Rough figures, taken from calculations and perturbed at random.

For yttrium replacing lanthanum paired with an interstitial hydrogen atom in hexagonal lanthanum(III) oxide (P3̄m1, trigonal), we find the approximate PBE0 (-1/+1) CTL above the VBM to be about 3.87 eV.
The approximate HSE data give the (0/+1) CTL above the VBM for iron replacing gallium paired with an interstitial lithium atom in beta-gallia (C2/m, monoclinic) as about 2.7 eV.
This section concerns nitrogen replacing phosphorus paired with sulfur replacing phosphorus in zincblende gallium(III) phosphide (F4̄3m, cubic) (remark: the host may rearrange around N_P–S_P(-1)), whose (-1/+1) CTL above the VBM in approximate r²SCAN is 1.41 eV.
With exchange and correlation described by approximate r²SCAN, the (-1/+1) CTL above the VBM for zirconium replacing silicon paired with an interstitial potassium atom in low quartz (silicon dioxide) (remark: the host may rearrange around Zr_Si–K_i(-1); Zr_Si–K_i(-1) may not be converged) is about 5.12 eV.
Modelling lanthanum replacing zirconium paired with titanium replacing hafnium in monoclinic ordered Hf₀.₅Zr₀.₅O₂ (Pc, monoclinic, ordered arrangement of the alloy atoms) with approximate HSE, one finds that the (-3/-2) CTL above the VBM is 5.0 eV.
Approximate r²SCAN (-2/+1) CTL above the VBM for aluminum replacing titanium paired with nitrogen replacing oxygen in anatase (titania): 1.46 eV.
If approximate HSE is used for fluorine replacing oxygen paired with an oxygen-site vacancy in monoclinic ordered Hf₀.₅Zr₀.₅O₂ (Pc, monoclinic, ordered arrangement of the alloy atoms), the resulting (0/+1) CTL above the VBM is about 4.86 eV.
At the approximate HSE level, the (-1/0) CTL above the VBM for arsenic replacing silicon paired with an oxygen-site vacancy in α-quartz silicon dioxide is about 4.98 eV.
Going by approximate HSE, the (-1/+1) CTL above the VBM for hafnium replacing indium paired with a gallium-site vacancy in monoclinic indium gallium zinc oxide (P2/m, monoclinic, ordered arrangement of the alloy atoms) (remark: the host may rearrange around Hf_In–v_Ga(+1); Hf_In–v_Ga can rearrange into a lower defect) should be 1.3 eV.
If you need the (-1/0) CTL above the VBM for lithium replacing beryllium in wurtzite beryllia, approximate r²SCAN gives about 0.33 eV.
Property: (+1/+2) CTL above the VBM; system: tin replacing indium paired with an indium-site vacancy in bixbyite indium sesquioxide (Ia3̄, cubic) (remark: the host may rearrange around Sn_In–v_In(+2); the host may rearrange around Sn_In–v_In(+1)); approximate PBE0 value: about 1.0 eV.
Evaluating the (-2/-1) CTL above the VBM for aluminum replacing silicon paired with aluminum replacing silicon in beta-trisilicon tetranitride with approximate PBE0 gives about 1.2 eV.
Within approximate HSE, the (-1/+1) CTL above the VBM for Ca on Y's site next to N on O's site in cubic Y2O3 (Ia-3) comes to about 2.58 eV.
This section concerns lithium replacing magnesium paired with nitrogen replacing oxygen in rocksalt magnesia, whose (0/+3) CTL above the VBM in approximate r²SCAN is about 0.6 eV.
Property: (+2/+3) CTL above the VBM; system: Al vacancy in alpha-Al2O3 (R-3c) (remark: v_Al(+3) can rearrange into a lower defect; the host may rearrange around v_Al(+3); v_Al(+2) can rearrange into a lower defect; the host may rearrange around v_Al(+2); v_Al can rearrange into a lower defect); approximate PBE0 value: 0.1 eV.
